* monoclinic TlHfF$_{5}$ [P2$_{1}$/c]: ML-r²SCAN + SOC valence-band spin-splitting constant 0.0000 eV Å